Machine-learning estimates.

monolayer ZrNCl on Ga(010) was studied in ML-r²SCAN+rVV10, where its work per unit area to rigidly separate the interface equals 0.19 J m-2.
Within ML-r2SCAN, TaTi$_2$ScC$_4$ (R$\bar{3}$m) is found to have a bulk elastic modulus of 249 GPa.
Within ML-r²SCAN+rVV10 with HSE06 band edges, H vacancy in CaBr2·6H2O (P321) (in the growth that favours it most) (remark: further charges may be stable) is found to have a formation energy (E$_F$ = E$_g$/2) of 0.47 eV.
the ZrSe$_3$ monolayer/HfSiS interface was studied in ML-r²SCAN+rVV10 with HSE06 band edges (remark: this method failed a lab check), where its n-type barrier height equals 0.37 eV.
Within ML-r2SCAN, Ce2HSe2F (P-6m2) is found to have a hole effective mass m$_h$* of 20.4 m_e.
Within ML-r2SCAN, the neutral O vacancy (VO) in Bi$_4$Ba$_3$O$_{12}$ (Im$\bar{3}$m) (O-rich) is found to have an energy of formation of 1.00 eV.
The (111) surface plane of Al$_2$La$_6$NC (Fm$\bar{3}$m) was studied in ML-r2SCAN, where its work function equals 2.96 eV.
Hg$_3$PbS$_4$ (P1) was studied in ML-r2SCAN, where its modulus of rigidity (G) equals 10.5 GPa.